Machine-learning estimates, not calculations

surrogate HSE06 predicts that an Y vacancy beside Mo substituting for Y in bixbyite Y2O3 (remark: shallow levels aren't counted) has a position of the +2/+1 level above the VBM of 0.85 eV.
ML-HSE06 gives a complex of a Na atom occupying an Al site and Y in place of one Al atom in θ-Al2O3 (remark: shallow levels aren't counted) a +2/+1 level, VBM-referenced of 0.12 eV.
surrogate HSE06 gives the As-on-In substitution paired with Si substituting for In at nearest-neighbour distance in zinc-blende InP (remark: shallow levels aren't counted) a distance of the +2/+1 level below the conduction band of 0.81 eV.
ML-HSE06 predicts that Zn on the Sc site paired with an extra, interstitial Ni atom in cubic Sc2O3 (remark: shallow levels aren't counted) has a transition level above valence band (-1/-3) of 5.5 eV.
estimated HSE06 predicts that the C_As-Nb_Ga complex in zinc-blende GaAs has a binding energy of the 0 complex of 0.37 eV.
ML-estimated DFT-r2SCAN predicts that diffusion of interstitial vanadium in hexagonal La₂O₃ (neutral) has a migration barrier of 1.29 eV.
ML-predicted r2SCAN gives the -4 state of the Ba_Al–V_Al complex in AlN (wurtzite) a hopping barrier for long-range diffusion of 3.09 eV.
ML-predicted HSE06 predicts that a V_O vacancy next to a Na atom at an interstitial site in Hf0.5Zr0.5O2 in hafnia's polar orthorhombic form, with Hf and Zr in alternate (001) planes has a reaction energy gain for v_O(-2) + Na_i(0) → v_O–Na_i(-2) of 1.22 eV.
ML-HSE06 gives an interstitial O atom paired with the Sn-on-B substitution at nearest-neighbour distance in bulk hexagonal BN a binding energy associated with Sn_B(+1) + O_i(0) → Sn_B–O_i(+1) of 0.49 eV.
surrogate HSE06 predicts that interstitial Cr next to interstitial Cr in β-Ga2O3 (remark: shallow levels aren't counted) has a ε(+1/0) referenced to the valence band edge of 3.66 eV.
surrogate HSE06 gives S on the O sublattice next to W substituting for In in bixbyite In2O3 a complex binding energy for total charge +5 of -1.6 eV.
ML-HSE06 predicts that chlorine substituting for oxygen next to tantalum replacing a beryllium atom in wurtzite BeO (remark: shallow levels aren't counted) has a thermodynamic charge transition level (+3/+2) from the valence band of 3.33 eV.
ML-HSE06 predicts that a complex of Re substituting for Hf and substitutional Sn on the Hf sublattice in HfO2 (Pca21) has a pair binding energy at total charge -4 of -0.29 eV.
surrogate HSE06 predicts that a complex of N substituting for O and substitutional Li on the Zr site at nearest-neighbour separation in zircon (ZrSiO4) (remark: shallow levels aren't counted) has a transition level above valence band (0/-1) of 2.34 eV.
ML-estimated HSE06 predicts that the F-on-C substitution with Al occupying one Si site as its nearest neighbour in 4H-SiC has a fixed-charge binding energy (q = +2) of 2.29 eV.
ML-predicted HSE06 predicts that In at a Ga site paired with a N vacancy in alpha-GaN has a pair binding energy at total charge +2 of 0.39 eV.
ML-estimated HSE06 gives P at a site normally held by Si and B substituting for Hf on neighbouring sites in HfSiO4 (I41/amd) (remark: shallow levels aren't counted) a transition level above valence band (+2/+1) of 0.22 eV.
estimated HSE06 predicts that a single S atom replacing O paired with Be at an interstitial site at nearest-neighbour distance in α-quartz SiO2 (P3221) has an association energy for S_O(0) + Be_i(0) → S_O–Be_i(0) of 0.35 eV.
ML-HSE06 gives substitutional Sc on the Ga site and a single Fe interstitial on neighbouring sites in cubic GaP a fixed-charge binding energy for Sc_Ga(0) + Fe_i(0) → Sc_Ga–Fe_i(0) of 0.23 eV.
estimated HSE06 predicts that Y_Zn bound to a nearest-neighbour Zn vacancy [-1] in zinc-blende ZnS has a migration barrier of 1.54 eV.
ML-HSE06 gives a nearest-neighbor pair of an extra, interstitial N atom and Na replacing a C atom in C (Fd-3m) a reaction energy gain for Na_C(+1) + N_i(0) → Na_C–N_i(+1) of 4.26 eV.
surrogate r2SCAN gives interstitial Br diffusion in GaSb (F-43m) (zinc-blende, charge +1) an activation energy for migration of 1.06 eV.
estimated HSE06 predicts that the La_Si-Zr_Si complex in β-Si3N4 has a binding energy associated with La_Si(-1) + Zr_Si(0) → La_Si–Zr_Si(-1) of 0.2 eV.
ML-HSE06 gives manganese migration by the interstitial mechanism in ZnTe (F-43m) (zinc-blende, charge +3) a migration barrier of 0.89 eV.
ML-estimated HSE06 hybrid DFT gives Ga on Si's site next to interstitial vanadium (V, which isn't a vacancy) in zinc-blende SiGe (F-43m) (an ordered alloy) a complex binding energy (neutral pair from neutral constituents, > 0 is attractive) of 1.39 eV.
ML-predicted r2SCAN predicts that beryllium migration by the vacancy mechanism in Ti (P63/mmc) (hcp, on Ti's site, paired with a vacancy of Ti) has a migration enthalpy of 0.83 eV.
surrogate HSE06 gives a nearest-neighbor pair of an extra, interstitial Ni atom and Cu at an Al site in rhombohedral LaAlO3 a binding energy (positive if they attract) (Cu_Al(0) + Ni_i(+3) → Cu_Al–Ni_i(+3)) of 1.04 eV.
ML-predicted HSE06 predicts that As on Ge's site next to Br on Ge's site in diamond-cubic Ge (Fd-3m) (remark: shallow levels aren't counted) has a +2/+1 level relative to the VBM of 0.35 eV.
ML-predicted HSE06 predicts that the Be_i defect in the first coordination shell of one Pd atom in place of a host Si atom in silicon has a Fermi-level-dependent binding energy at mid-gap of 1.17 eV.
estimated HSE06 predicts that the first-neighbour pair formed by Li on the Ga sublattice and the Sn_Ga substitutional defect in CuAu-type InGaAs2 (an ordered alloy) has a binding energy (positive if they attract) (Fermi level at the valence band's top) of 0.32 eV.
ML-predicted HSE06 predicts that Mg on W's site next to interstitial Cl in bulk 2H-WS2 has a binding energy (positive if they attract) (Mg_W(0) + Cl_i(+1) → Mg_W–Cl_i(+1)) of 1.47 eV.
estimated HSE06 gives Zr interstitial [+2] in AlAs (F-43m) (zinc-blende) a migration energy of 1.91 eV.